# Neural-network predictions for known or invented materials

## LaAgSi in P-62m, hexagonal, single Ag ↔ Si site swap, charge: 0
ML-DFT-r2SCAN results
site-exchange energy for two neighboring atoms: 1.04 eV

## CuGaTe2 in I-42d, Cu and Ga on each other's sites, charge: 0
ML-DFT-r2SCAN results
site-exchange energy for two neighboring atoms: 0.85 eV

## GdCd₃ in P6₃/mmc, hexagonal, single Cd ↔ Gd site swap, charge: 0
ML-DFT-r2SCAN results
site-exchange energy for two neighboring atoms: 1.34 eV

## C₈O₈CdN₆S₂ in P2₁/c, monoclinic, single N ↔ S site swap, charge: 0
ML-r2SCAN+rVV10 results
site-exchange energy for two neighboring atoms: 1.53 eV

## Pd₃AuO₆ in Cmmm, orthorhombic, single Au ↔ O site swap, charge: 0
ML-DFT-r2SCAN results
site-exchange energy for two neighboring atoms: 3.58 eV

## Sr₂AuN in Cmcm, orthorhombic, single Au ↔ Sr site swap, charge: 0
ML-DFT-r2SCAN results
site-exchange energy for two neighboring atoms: 2.78 eV

## bismuth monoselenide in Fm-3m, cubic, single Bi ↔ Se site swap, charge: 0
ML-r2SCAN+rVV10 results
site-exchange energy for two neighboring atoms: 0.19 eV

## CaAu₅Si₂ in Immm, orthorhombic, single Si ↔ Au site swap, charge: 0
ML-DFT-r2SCAN results
site-exchange energy for two neighboring atoms: 0.86 eV

## TlSrInO₄ in P-1, triclinic, single Tl ↔ Sr site swap, charge: 0
ML-DFT-r2SCAN results
site-exchange energy for two neighboring atoms: 1.54 eV

## Mo₆Co₆Ir in Fd-3m, cubic, single Co ↔ Mo site swap, charge: 0
ML-DFT-r2SCAN results
site-exchange energy for two neighboring atoms: 0.67 eV

## sodium aluminum tungstate in C2/c, monoclinic, single W ↔ Al site swap, charge: 0
ML-DFT-r2SCAN results
site-exchange energy for two neighboring atoms: 3.31 eV

## CuAg₃ in Pm-3m, cubic, single Ag ↔ Cu site swap, charge: 0
ML-DFT-r2SCAN results
site-exchange energy for two neighboring atoms: -0.02 eV

## LaNiP in P6₃/mmc, hexagonal, single La ↔ Ni site swap, charge: 0
ML-DFT-r2SCAN results
site-exchange energy for two neighboring atoms: 5.92 eV

## BaErCuS₃ in Cmcm, orthorhombic, single Ba ↔ Er site swap, charge: 0
ML-DFT-r2SCAN results
site-exchange energy for two neighboring atoms: 2.95 eV

## La5NiAu2 in Pbam, Ni and Au on each other's sites, charge: 0
ML-DFT-r2SCAN results
site-exchange energy for two neighboring atoms: 0.37 eV

## Ba₂TiSiP₄ in C2, monoclinic, single Ti ↔ Si site swap, charge: 0
ML-r2SCAN+rVV10 results
site-exchange energy for two neighboring atoms: 0.85 eV

## NaVS₂ in I4₁22, tetragonal, single Na ↔ S site swap, charge: 0
ML-r2SCAN+rVV10 results
site-exchange energy for two neighboring atoms: 3.84 eV

## Ni₂Pd₂H in P4/mmm, tetragonal, single Pd ↔ H site swap, charge: 0
ML-DFT-r2SCAN results
site-exchange energy for two neighboring atoms: 0.80 eV

## Ba₂Mg₃Bi₃ in P6₃/mcm, hexagonal, single Mg ↔ Ba site swap, charge: 0
ML-DFT-r2SCAN results
site-exchange energy for two neighboring atoms: 1.64 eV

## V3GaNi2S7 in I4mm, Ni and Ga on each other's sites, charge: 0
ML-DFT-r2SCAN results
site-exchange energy for two neighboring atoms: 0.58 eV

## NiPtGa4 in P4/mmm, Ga and Pt on each other's sites, charge: 0
ML-DFT-r2SCAN results
site-exchange energy for two neighboring atoms: 1.28 eV

## NaSmP2S6 in P42/nmc, Na and Sm on each other's sites, charge: 0
ML-DFT-r2SCAN results
site-exchange energy for two neighboring atoms: 1.05 eV

## Ca₂Cu₅F₁₄ in C2/c, monoclinic, single Ca ↔ Cu site swap, charge: 0
ML-DFT-r2SCAN results
site-exchange energy for two neighboring atoms: 1.29 eV

## CaSnN₂ in Pna2₁, orthorhombic, single Ca ↔ Sn site swap, charge: 0
ML-DFT-r2SCAN results
site-exchange energy for two neighboring atoms: 2.32 eV